Properties predicted by machine learning (not simulated directly):

With ML-r2SCAN+U, we obtain for AlCrBiO6 [R-3m, no. 166] a ΔE to next VB (same spin) of 0.041 eV.
With ML-r2SCAN+rVV10, we obtain for CaCeBr6 [C2/m, no. 12] an estimated band gap with SOC of 1.18 eV.